Values estimated by a neural network for known or invented materials

According to ML-r²SCAN+rVV10, Pa and F on each other's sites in NaPaF6 [P42/m] (charge: 0) has an E_f (close antisite pair) of 7.38 eV. At the ML-r2SCAN level, a single Al ↔ In site swap in ordered In0.125Al0.875N [Cm] (charge: 0) shows an E_f (close antisite pair) of -0.62 eV. At the ML-r2SCAN level, a single S ↔ Mg site swap in CaMgO8S2 [P-3m1] (charge: 0) shows an E_f (close antisite pair) of 5.50 eV. According to ML-r2SCAN, a single In ↔ Sn site swap in InSn3 [P6/mmm] (charge: 0) has an E_f (close antisite pair) of 0.11 eV. According to ML-r²SCAN+rVV10, a single Ca ↔ Se site swap in CaSe (calcium monoselenide) [Cmcm] (charge: 0) has an E_f (close antisite pair) of 9.77 eV. According to ML-r2SCAN, O and Mg on each other's sites in Mg3Zn2O5 [C2/m] (charge: 0) has an E_f (close antisite pair) of 9.63 eV. According to ML-r2SCAN, a single Zn ↔ P site swap in FPSrZn [P4/nmm] (charge: 0) has an E_f (close antisite pair) of 3.77 eV. According to ML-r2SCAN, Ba and Pd on each other's sites in BaPdF4 [I4/mcm] (charge: 0) has an E_f (close antisite pair) of 2.49 eV. At the ML-r2SCAN level, a single Ag ↔ Bi site swap in AgBi [P63/mmc] (charge: 0) shows an E_f (close antisite pair) of 1.21 eV. According to ML-r2SCAN, Ag and Yb on each other's sites in AgYbO2 [R-3m] (charge: 0) has an E_f (close antisite pair) of 3.23 eV. According to ML-r2SCAN, Cu and Si on each other's sites in Hf3Cu4Si2 [P-62m] (charge: 0) has an E_f (close antisite pair) of 1.21 eV. According to ML-r2SCAN, a single Ca ↔ Ag site swap in AgBaCa2 [P4/mmm] (charge: 0) has an E_f (close antisite pair) of 0.91 eV.